Surrogate-model predictions

[surrogate r²SCAN+rVV10] Fm-3m Ag (111) on top of I4/mcm Co2B (101): work of separation per unit area = 2.71 J m⁻²
[surrogate r²SCAN+rVV10] Pt3Sn (111) bonded to OsO2 (101) (rutile type) (remark: this method has passed no lab check, and failed one on pairs that react): interface separation energy = 1.93 J m⁻²
[surrogate r²SCAN+rVV10] Fm-3m Pb(100) on R-3c Fe2O3(0001) (remark: this method failed a lab check: work of separation): work of separation per unit area = 1.19 J m⁻²
[surrogate r²SCAN+rVV10] Fm-3m Ag (110) on top of F-43m ZnSe (100) (remark: this method failed a lab check: work of separation): work of separation per unit area = 1.07 J m⁻²
[surrogate r²SCAN+rVV10] Im-3m Ta (110) on top of Pnma LaGaO3 (100) (remark: this method failed a lab check: work of separation): work of separation per unit area = 2.89 J m⁻²
[surrogate r²SCAN+rVV10] C2221 Y3TaO7 (110) on top of Pnma Cd2GeAs4 (100): work of separation per unit area = 0.9 J m⁻²
[surrogate r²SCAN+rVV10] R-3m Sb2Te3 (0001) on top of Pnma GeSe (001): work of separation per unit area = 0.25 J m⁻²
[surrogate r²SCAN+rVV10] Pm-3m ScPd3(110) on Pnma CaTiO3(100) (remark: this method failed a lab check: work of separation): work of separation per unit area = 2.02 J m⁻²
[surrogate r²SCAN+rVV10] R-3m KErS2(10-14) on P-1 Nb2Se9(001): work of separation per unit area = 0.4 J m⁻²
[surrogate r²SCAN+rVV10] Pnma HfSi(001) on P63/mmc Os(10-11): work of separation per unit area = 4.61 J m⁻²
[surrogate r²SCAN+rVV10] P-62m Pt2Ge(11-21) on P63/mmc Mg(10-11): work of separation per unit area = 2.88 J m⁻²
[surrogate r²SCAN+rVV10] Pa-3 SrN2O6 (100) on top of P-43m Cu3TaSe4 (100): work of separation per unit area = 0.39 J m⁻²
[surrogate r²SCAN+rVV10] Pb (001) bonded to CaZrO3 (001) (orthorhombic perovskite type) (remark: this method failed a lab check: a work of adhesion's change between two substrates): interface separation energy = 0.45 J m⁻²
[surrogate r²SCAN+rVV10] P-3m1 TiSe2 (0001) on top of P4/mcc TaTe4 (110): work of separation per unit area = 0.24 J m⁻²
[surrogate r²SCAN+rVV10] C2/c Pd5B2(100) on I4/mmm VNi3(112): work of separation per unit area = 3.76 J m⁻²
[surrogate r²SCAN+rVV10] F-43m NbFeSb (110) on top of C2/m ZnV2O6 (001): work of separation per unit area = 1.39 J m⁻²